Estimates for ideal, clean interfaces

| compound | method | remark | interfacial work of separation [J/m^2] |
|---|---|---|---|
| Pnma Nb2C(100) on C2/m NbSb2(10-1) | surrogate r2SCAN+rVV10 | - | 2.29 |
| cubic osmium monosilicide (100) with a tetragonal HfSiS(001) overlayer | surrogate r2SCAN+rVV10 | this method failed a lab check: work of separation | 1.61 |
| tetragonal copper tungsten sulfide (001) with a bcc tungsten(110) overlayer | surrogate r2SCAN+rVV10 | this method failed a lab check: work of separation | 1.77 |
| fcc copper(110) with a rhombohedral Pt2Te3(0001) overlayer | surrogate r2SCAN+rVV10 | - | 1.4 |
| Cmcm Zr3AlN(001) on Cmcm YSi(001) | surrogate r2SCAN+rVV10 | - | 2.13 |
| R-3c Cr2O3(01-12) on R-3c NdAlO3(10-14) | surrogate r2SCAN+rVV10 | - | 1.87 |
| orthorhombic silver thiophosphate (100) with a hexagonal zinc(0001) overlayer | surrogate r2SCAN+rVV10 | this method failed a lab check: work of separation | 0.73 |
| Pnma SrHfO3(010) on P-3m1 CaZn2As2(10-11) | surrogate r2SCAN+rVV10 | - | 1.05 |
| tetragonal Ca4Sb2O(001) with a tetragonal niobium tetratelluride (110) overlayer | surrogate r2SCAN+rVV10 | this method failed a lab check: work of separation | 0.42 |
| cubic LaRu2(110) with a tetragonal FeNi(001) overlayer | surrogate r2SCAN+rVV10 | - | 3.96 |
| Pm-3m LaCd(100) on Pnma HfSi(001) | surrogate r2SCAN+rVV10 | - | 2.24 |
| CuAu(101)/Sn-terminated strontium stannate (010) (orthorhombic perovskite structure) | surrogate r2SCAN+rVV10 | this method failed a lab check: a work of adhesion's change between two substrates | 1.3 |